Crystal; Symmetry; Theory; Result
CaMgAl2Pd4; I4/mmm; ML-DFT (r2SCAN); speed of sound (transverse waves) 2.29 km s⁻¹
monoclinic Ac₂SiO₅; C2/c; ML-hybrid DFT (HSE06); estimated electronic band gap Eg with SOC included 5.66 eV
RaCaZnTe3; Cmcm; ML-r²SCAN+rVV10 shifted to the HSE06 gap; refractive index nc at 589 nm 2.81
CuInCr4S8; I-4m2; ML-DFT (r2SCAN); electron mass m* in the basal (ab) plane 0.61 mₑ